Machine-learning estimates, not calculations

The nearest-neighbour pair of the N_i defect and a single B atom replacing Si in 4H-SiC was studied in estimated HSE06, where its charge-conserving binding energy for B_Si(0) + N_i(+1) → B_Si–N_i(+1) equals 2.83 eV. Within ML-predicted r2SCAN, the Te_O–V_O complex in charge state +2 in Sc2O3 (bixbyite) is found to have a hopping barrier for long-range diffusion of 2.53 eV. Within ML-estimated HSE06, the O_i defect paired with an empty S lattice site at nearest-neighbour distance in zinc-blende ZnS is found to have a fixed-charge binding energy for v_S(+2) + O_i(0) → v_S–O_i(+2) of 1.24 eV. Within surrogate HSE06, the Hf_B-O_As pair in zinc-blende BAs is found to have a binding energy (positive if they attract) (Hf_B(+1) + O_As(-1) → Hf_B–O_As(0)) of 2.27 eV. B interstitial carrying total charge +3 in Y2O3 (bixbyite) was studied in ML-estimated r2SCAN, where its long-range migration barrier equals 2 eV. A nearest-neighbor pair of a Sc_C substitution and nitrogen on the carbon site in diamond was studied in ML-predicted HSE06, where its pair binding energy at total charge 0 equals 3.51 eV. Within estimated HSE06, a complex of a La_Zr substitution and the Zr vacancy in monoclinic ZrO2 is found to have a binding energy at E_F = the host's own trapped hole's level of 1.04 eV. Within estimated HSE06, Ni on Hf's site next to Sr on Hf's site in monoclinic HfO2 (P21/c) is found to have a binding energy (positive if they attract) (Ni_Hf(0) + Sr_Hf(-2) → Ni_Hf–Sr_Hf(-2)) of 0.92 eV.